Approximate values: calculated results with some random noise added.

For a ZnSe(110)/PbSe(100) junction, the valence offset (film less substrate) at the approximate r2SCAN+rVV10 with HSE06 band edges level of theory is about -0.86 eV.
System: the MoSTe/MoₓW₁₋ₓS₂ (x = 0.25) vdW heterojunction (remark: this method failed a lab check: barrier for holes); functional: approximate r2SCAN+rVV10 with HSE06 band edges; hole barrier from the lower sheet into the upper: about -1.01 eV.
We consider a nearest-neighbor Al_Sn–Vac_O pair in rutile tin dioxide, for which the approximate r2SCAN lowest energy found relative to the nearest pair (charge +1, 3.81 Å apart) is 1.16 eV.
For reference, the approximate r2SCAN+rVV10 unrelaxed work of separation for monolayer α-In2Se3 (octahedral In down) on Nb(100) (remark: the sheet didn't stay whole) is about 5.7 J/m².
With approximate HSE06, the binding energy (positive if they attract) (F_O(+1) + v_Sc(0) → F_O–v_Sc(+1)) for a nearest-neighbor F_O–Vac_Sc pair in C-type scandium oxide (remark: the host may rearrange around F_O–v_Sc(+1)) is about 1.1 eV.
Note on Tl(0001) on Al-ended Ta2AlC(0001) (211 MAX structure): work of separation with approximate r2SCAN+rVV10 is about 1.5 J/m².
System: Pt migration by the interstitial mechanism in HfSiO4 (I41/amd, zircon-type, charge +2); functional: approximate HSE06; migration barrier (along [0 0 1]): 1.34 eV.
Note that the approximate HSE06 binding energy (positive if they attract) (between neutral defects) for Mg on Zr's site next to Sr on Zr's site in monoclinic ZrO2 (P21/c) (remark: the host may rearrange around Mg_Zr–Sr_Zr(0); the host may rearrange around Sr_Zr(0)) is 1.1 eV.
[approximate HSE06] The binding energy (positive if they attract) (Fermi level at mid-gap) for S on O's site next to Si on Zn's site in wurtzite ZnO (P63mc) is about -0.8 eV.
We report the approximate PBE0 transition level above valence band (+1/0) for a nearest-neighbor Mg_Ga–Hᵢ pair in monoclinic gallium oxide as 0.54 eV.
For a system consisting of the junction between In₀.₅₆₂₅Al₀.₄₃₇₅As₀.₄₃₇₅P₀.₅₆₂₅ and InP on a (110) InP substrate, the approximate HSE06+SOC electron barrier from the first layer into the second is about -0.1 eV.
This section concerns Mn migration by the interstitial mechanism in YOF (R-3m, rhombohedral, charge +2, unpaired electrons: 5) (remark: In r2SCAN the search met a form with two or more host atoms on other elements' sites, 2.6 eV under the path's top), whose migration barrier (within the (0 0 1) plane) in approximate r2SCAN is 3.23 eV.
The short answer is that the approximate r2SCAN (VASP, unrelaxed) shift of the electron barrier for Se_Ge at the a-Ti₀.₅₀(Si,Ge)0.50/Si₀.₅Ge₀.₅ interface (wide sample 3, plane 1, site 7, neighbors: 3 Ti, 2 Ge, 1 Si) is about -0.10 eV.
At the approximate r2SCAN+rVV10 with HSE06 band edges level, the hole barrier from the lower sheet into the upper for the SnSb₂Te₄/PtTe₂ vdW heterojunction (remark: this method failed a lab check: barrier for holes) is 0.3 eV.
For the transition level above valence band (+3/0) for a nearest-neighbor F_O–N_O pair in monoclinic hafnium oxide, the approximate r2SCAN value is about 1.30 eV.
In the case of Be on Ga's site next to P on N's site in wurtzite GaN (P63mc) (remark: Be_Ga–P_N can rearrange into a lower defect), the lowest energy found relative to the nearest pair (charge -1, 4.54 Å apart) from approximate r2SCAN is 0.2 eV.
Within approximate r2SCAN, the lowest energy found relative to the nearest pair (charge -2, 3.57 Å apart) for a vacancy of Hf next to a vacancy of O in monoclinic HfO2 (P21/c) comes to 1.61 eV.
Next is Lu3W on amorphous HfO2 (remark: a learned potential made the glass), where approximate r2SCAN puts the unrelaxed work of separation at about 4.15 J/m².
